# Values estimated by a neural network

Task: estimate the ML-r2SCAN+rVV10 result for an Ag(111)/KBr(110) stack (remark: this method failed a lab check).
Answer: contact angle (CA) 132 deg